Estimates from a network trained on simulations for real and hypothetical materials (not simulated directly)

Calculations on Ge on As's site in Ca5Ga2As6 (space group Pbam) with ML-DFT-HSE06 (remark: further charges may be stable) yield a (0/-) level relative to the valence band maximum of 0.39 eV.
With ML-DFT-HSE06, we obtain for an oxygen interstitial in GaSb3O6 (space group Cmc21, orthorhombic) (remark: further charges may be stable) a (0/-) level relative to the valence band maximum of 1.53 eV.
Calculations on substitutional phosphorus on the sulfur site in In4Al2S9 (space group Cmc21, orthorhombic) with ML-DFT-HSE06 (remark: further charges may be stable) yield a (0/-) level relative to the valence band maximum of 0.89 eV.
With ML-DFT-HSE06, we obtain for C on N's site in Ag3NSeO3 (space group R3c) (remark: further charges may be stable) a (0/-) level relative to the valence band maximum of 1.15 eV.
Calculations on substitutional phosphorus on the selenium site in CuZnGaSe3 (space group Cm, monoclinic) with ML-DD-RSH-CAM (remark: further charges may be stable) yield a (0/-) level relative to the valence band maximum of 0.53 eV.
With ML-DFT-HSE06, we obtain for a hydrogen vacancy defect in CaGaSnH (space group P3m1, trigonal) (remark: further charges may be stable) a (0/-) level relative to the valence band maximum of 0.35 eV.
With ML-DFT-HSE06, we obtain for a potassium-on-polonium antisite defect in K3HPo (space group Pm-3m, cubic) (remark: further charges may be stable) a (0/-) level relative to the valence band maximum of 2.69 eV.
Calculations on substitutional germanium on the tellurium site in Te2O3F2 (space group P-1, triclinic) with ML-r2SCAN+rVV10 with HSE06 band edges (remark: further charges may be stable) yield a (0/-) level relative to the valence band maximum of 2.56 eV.
With ML-DD-RSH-CAM, we obtain for a selenium-on-antimony antisite defect in In3SiSbSe3S5 (space group P-1, triclinic) (remark: further charges may be stable) a (0/-) level relative to the valence band maximum of 1.20 eV.
With ML-r2SCAN with HSE06 band edges, we obtain for a gold vacancy defect in AuGeAs (space group C2, monoclinic) (remark: further charges may be stable) a (0/-) level relative to the valence band maximum of 0.00 eV.
With ML-DFT-HSE06, we obtain for substitutional boron on the nitrogen site in Li8N2Te (space group I41md, tetragonal) (remark: further charges may be stable) a (0/-) level relative to the valence band maximum of 2.21 eV.
With ML-DD-RSH-CAM, we obtain for interstitial H in CaMgGe (space group Pnma) (remark: further charges may be stable) a (0/-) level relative to the valence band maximum of 0.00 eV.
With ML-DFT-HSE06, we obtain for N on P's site in Hf2Mg6Sn3GeP12 (space group P-1) (remark: further charges may be stable) a (0/-) level relative to the valence band maximum of 1.61 eV.
With ML-r2SCAN with HSE06 band edges, we obtain for substitutional nitrogen on the selenium site in Y2TeSe2 (space group Pnma, orthorhombic) (remark: further charges may be stable) a (0/-) level relative to the valence band maximum of 0.04 eV.
Calculations on substitutional nitrogen on the tellurium site in LiLuTe2 (space group P3m1, trigonal) with ML-DD-RSH-CAM (remark: further charges may be stable) yield a (0/-) level relative to the valence band maximum of 0.12 eV.
With ML-r2SCAN with HSE06 band edges, we obtain for Ce on Hf's site in HfTiO4 (space group P-1) (remark: further charges may be stable) a (0/-) level relative to the valence band maximum of 3.42 eV.
Calculations on substitutional niobium on the tin site in BeSnO3 (space group R-3, rhombohedral) with ML-r2SCAN with HSE06 band edges (remark: further charges may be stable) yield a (0/-) level relative to the valence band maximum of 4.52 eV.
Calculations on substitutional vanadium on the copper site in CuC2N3 (copper(I) dicyanamide) (space group Cmcm, orthorhombic) with ML-r2SCAN+rVV10 with HSE06 band edges (remark: further charges may be stable) yield a (0/-) level relative to the valence band maximum of 3.01 eV.
With ML-DD-RSH-CAM, we obtain for an interstitial hydrogen atom in CuScO2 (copper scandium oxide) (space group P63/mmc, hexagonal) (remark: further charges may be stable) a (0/-) level relative to the valence band maximum of 2.78 eV.
With ML-r2SCAN with HSE06 band edges, we obtain for S on F's site in CaMg(AsO4)F (space group C2/c) (remark: further charges may be stable) a (0/-) level relative to the valence band maximum of 3.77 eV.
Calculations on an arsenic vacancy defect in GeAsSe (space group Pnna, orthorhombic) with ML-DD-RSH-CAM (remark: further charges may be stable) yield a (0/-) level relative to the valence band maximum of 1.15 eV.
Calculations on a hydrogen vacancy defect in KBN2H6 (space group P21, monoclinic) with ML-r2SCAN with HSE06 band edges (remark: further charges may be stable) yield a (0/-) level relative to the valence band maximum of 4.44 eV.
With ML-r2SCAN with HSE06 band edges, we obtain for a phosphorus interstitial in CaMn2P2 (space group I4/mmm, tetragonal) (remark: further charges may be stable) a (0/-) level relative to the valence band maximum of 0.64 eV.
With ML-DFT-HSE06, we obtain for substitutional chromium on the aluminum site in AlN (aluminum nitride) (space group P63mc, hexagonal) (remark: further charges may be stable) a (0/-) level relative to the valence band maximum of 3.69 eV.